Formula  Space group  System  Functional  Valence band maximum below the vacuum level [eV]
Ca2Ti5O12  P-1  (010) surface, from the bulk band edges  ML-DFT-HSE06  7.75
AgSnGaSe3  Cm  (010) surface, from the bulk band edges  ML-DFT-HSE06  5.33